However they are worded, all statements below give machine-learned estimates of the named method's results, not calculations or measurements. Some random noise has been added.

At the surrogate r2SCAN meta-GGA level, the interfacial work of separation (both surfaces relaxed, impurity retained by the one that binds it more strongly) for a film of In(101) on N-terminated TaN(0001) (tungsten carbide structure) with 0.86 ML of fluorine at the interface (remark: not checked against measurements) is 1.5 J/m^2.
Next is TiN(001) bonded to TaN-terminated Ta$_{2}$N(11$\bar{2}$1) (ε-Fe2N structure) with 2.0 atoms of chlorine per square nanometre in between (remark: not checked against measurements), where surrogate r2SCAN meta-GGA puts the relaxed separation work (lower of the values for leaving the impurity on the film or on the substrate) at 0.7 J/m^2.
Here the relaxed interfacial work of separation for the interface between CuAu(101) and YOF(0001) (rhombohedral oxyfluoride structure) containing an amount of hydrogen equivalent to 0.89 ML (remark: this method failed a lab check: a work of adhesion's change between two substrates) is given by surrogate r2SCAN+rVV10 as 0.5 J/m^2.
Within the surrogate r2SCAN+rVV10 approximation, the relaxed separation energy per unit area for the In(101)/Si$_{2}$N$_{2}$O(010) (sinoite structure) interface with 11.6 carbon atoms per square nanometre (remark: this method failed its lab check) takes the value 1.01 J/m^2.
With the surrogate r2SCAN meta-GGA functional, the relaxed interfacial work of separation for ZrC(001) (rock salt structure) covered first with nitrogen at a dose of 1.2e15 cm^-2 and then with Al$_{3}$Sc(111) (remark: not checked against measurements) works out to 0.69 J/m^2.
The entry for Sn(100) on Pd$_{2}$Si(11$\bar{2}$1) (Fe2P structure) with 0.50 ML of carbon between them (remark: this method has passed no lab check, and failed one on pairs that react) records the surrogate r2SCAN+rVV10 film-substrate work of separation (including relaxation, with the impurity remaining on the surface where it is more stable) as 1.8 J/m^2.
[surrogate r2SCAN+rVV10] The interfacial work of separation (both surfaces relaxed, impurity retained by the one that binds it more strongly) for Cd(0001) in contact with HfO$_{2}$(110) (polar orthorhombic hafnia structure) across an interface containing chlorine at a coverage of 0.95 ML (remark: this method failed a lab check: a work of adhesion's change between two substrates) is about 0.91 J/m^2.
If surrogate r2SCAN meta-GGA is used for ZrC(001) (rock salt structure) coated with Mg(0001), with an amount of hydrogen equivalent to 2/3 ML at the boundary (remark: not checked against measurements), the resulting relaxed interfacial work of separation is 1.4 J/m^2.
In the surrogate r2SCAN+rVV10 description of a film of Ag(001) on In$_{2}$O$_{3}$(0001) (corundum structure) with hydrogen at a coverage of 0.40 ML at the interface (remark: this method failed a lab check: a work of adhesion's change between two substrates), the relaxed interfacial work of separation is 0.37 J/m^2.
The predicted relaxed work of separation (cost per unit area of detaching the film, with the impurity on the more favourable face) for Ta(110) on Nb$_{2}$O$_{5}$(111) (B-type pentoxide structure) with sulfur at an areal density of 5.0 nm^-2 trapped beneath the film (remark: not checked against measurements), using surrogate r2SCAN meta-GGA, is 0.0 J/m^2.
